Estimated by a model fitted to DFT

When O on As's site next to W on In's site in CuAu-I ordered InGaAs2 [P-4m2] (an ordered alloy) is calculated with ML-estimated HSE06 hybrid DFT (remark: shallow levels aren't counted), the transition level above valence band (+1/0) is 0.55 eV.
When the aluminum–arsenic complex (AlGa–AsO) in β-Ga2O3 [C2/m] is calculated with estimated HSE06 hybrid DFT (remark: shallow levels aren't counted), the transition level above valence band (0/-1) is 2.67 eV.